Estimated by a model fitted to DFT

formula, method, remark, work of separation [J/m²]
NaInSe2(10-14) (R-3m) on top of Na2S(111) (Fm-3m), surrogate r²SCAN+rVV10, -, 0.39
Fm-3m LaSe(100) on P4/nmm AgLaOS(102), surrogate r²SCAN+rVV10, this method failed a lab check: work of separation, 0.94
BaBiO3(010) (C2/m) on top of InAs(110) (F-43m), surrogate r²SCAN+rVV10, -, 1.16
Na(111) (Im-3m) on top of SrGa4O7(110) (C2/c), surrogate r²SCAN+rVV10, this method failed a lab check: work of separation, 1.47